Estimates from a network trained on simulations for materials that may not exist (not first-principles results).

When Cd(0001) on a LaGaO3(120) (orthorhombic perovskite type) substrate is calculated with ML-r2SCAN+rVV10 with HSE06 band edges, the n-type SBH is 2.04 eV. When CuAu(101) on a NaTaO3(010) (orthorhombic perovskite type) substrate is calculated with ML-r2SCAN+rVV10 with HSE06 band edges, the n-type SBH is 0.88 eV. When AgMg(110) on a Ca-terminated CaZrO3(010) (orthorhombic perovskite type) substrate is calculated with ML-r2SCAN+rVV10 with HSE06 band edges, the n-type SBH is 1.58 eV. We ran ML-r2SCAN+rVV10 with HSE06 band edges on Cu3Au(111) on a LaAlO3(11−20) (rhombohedral perovskite type) substrate and found that its n-type SBH is 1.72 eV. When Au(001) on a SnO2(110) (rutile type) substrate is calculated with ML-r2SCAN+rVV10 with HSE06 band edges, the n-type SBH is -0.04 eV. We ran ML-r2SCAN+rVV10 with HSE06 band edges on TiN(001) on a Ta2O5(111) (B-type pentoxide type) substrate and found that its n-type SBH is 0.61 eV. We ran ML-r2SCAN+rVV10 with HSE06 band edges on Fe(110) on an In2O3(01−12) (corundum structure) substrate and found that its n-type SBH is -0.47 eV. When Sn(100) on a Sb2O3(100) (valentinite type) substrate is calculated with ML-r2SCAN+rVV10 with HSE06 band edges, the n-type SBH is 1.25 eV. When Ni(001) on YTaO4(−111) (M′-fergusonite structure) is calculated with ML-r2SCAN+rVV10 with HSE06 band edges, the n-type SBH is 1.86 eV. We ran ML-r2SCAN+rVV10 with HSE06 band edges on Na(110) on a Zr-terminated SrZrO3(010) (orthorhombic perovskite type) substrate and found that its n-type SBH is 0.46 eV. We ran ML-r2SCAN+rVV10 with HSE06 band edges on NiAl(110) on LiNbO3(11−20) (lithium niobate structure) and found that its n-type SBH is 0.75 eV. When Pb(001) on a ZnTiO3(10−14) (ilmenite type) substrate is calculated with ML-r2SCAN+rVV10 with HSE06 band edges, the n-type SBH is 0.94 eV.